Surrogate-model predictions

crystal, functional, remark, result
NdZn(100) grown on SrTiN2(001), ML-predicted r²SCAN+rVV10, this method failed a lab check: work of separation, work of interfacial separation 1.25 J/m2
RuAl(110)/fluorite-structured CeO2(110) interface, ML-predicted r²SCAN+rVV10, this method failed a lab check: a work of adhesion's change between two substrates, work of separation (WoS) 2 J/m2